Estimated by a model fitted to DFT

[estimated r2SCAN+rVV10] cubic HfW2(111) on a trigonal CaI2(0001) substrate (remark: this method failed a lab check: work of separation): work per unit area to separate the interface into two free surfaces = 0.49 J/m²